These calculated values have been blurred a little, so none is exact.

Property: energy of segregation to the interface from within In0.5Al0.5P; system: nitrogen substituted for phosphorus at the interface of In0.5Al0.5P grown on In0.5Ga0.5P(001) (1.55×10¹⁴ per cm²); approximate HSE value: about 0.0 eV.
For the energy of segregation to the interface from within AlN of Bi in place of N at the interface of AlN on GaN(0001) (2.85×10¹⁴ per cm²), approximate r²SCAN yields about -2.07 eV.
The approximate HSE data give the energy of segregation to the interface from within InP for the S-for-As or S-for-P substitution at the heterointerface of In0.5Al0.5As on (001)-oriented InP (1.43×10¹⁴ per cm²) as 0.02 eV.
The approximate r²SCAN functional places the energy change on moving the impurity from bulk germanium to the interface for the GaAs/Ge(001) heterojunction with Si replacing an interfacial Ge atom (1.55×10¹⁴ per cm²) at about -0.1 eV.
Approximate r²SCAN energy change on moving the impurity from bulk germanium to the interface for the GaAs/Ge(110) heterojunction with Si replacing an interfacial Ge atom (0.73×10¹⁴ per cm²): 0.0 eV.
In this work, the energy change on moving the impurity from bulk germanium to the interface for the GaAs/Ge(110) heterojunction with S replacing an interfacial Ge atom (1.46×10¹⁴ per cm²) (remark: another sort of site lies lower) at the approximate r²SCAN level is -0.46 eV.
Approximate r²SCAN puts the energy of segregation to the interface from within In0.5Ga0.5As for the O-for-As or O-for-P substitution at the heterointerface of In0.5Ga0.5As on (001)-oriented InP (0.72×10¹⁴ per cm²) at about -0.27 eV.
Approximate r²SCAN | the In-for-Al or In-for-Ga substitution at the heterointerface of AlN on (0001)-oriented GaN (0.71×10¹⁴ per cm²) | energy of segregation to the interface from within AlN | about 0.0 eV
The approximate r²SCAN energy change on moving the impurity from bulk silicon to the interface for Sb in place of Ge or Si at the interface of Ge on Si(110) (1.59×10¹⁴ per cm²) is about 0.0 eV.
Density functional theory with approximate HSE puts the energy of segregation to the interface from within GaAs for B in place of Al or Ga at the interface of AlAs on GaAs(001) (1.56×10¹⁴ per cm²) at 0.00 eV.
Note that the approximate r²SCAN energy of segregation to the interface from within Si0.75Ge0.25 for a substitutional C impurity (Ge or Si site) at the Si0.75Ge0.25-on-Si(001) interface (0.42×10¹⁴ per cm²) (remark: the alloy is an ordered stand-in) is about 0.01 eV.
